Predictions of a model fitted to DFT for materials that may not exist (not calculations).

Crystal	Space group	Method	Bare plasma frequency ωpl [eV]
CaPdGeSi2	I4mm	ML-r²SCAN	5.02
Mn₂MoPd₉	P4/mmm	ML-r²SCAN	3.21
Ag₂CuLa₁₅S₁₂	P2/m	ML-r2SCAN+rVV10	2.24
Sr2YGeSe5	Cmc21	ML-r2SCAN+rVV10	2.15